Calculated results with some random noise added

At the approximate HSE06 level, the Ga_Si substitutional defect directly beside a single Sn atom replacing Si in low quartz (SiO2) shows a charge-neutral pair binding energy of 0.29 eV.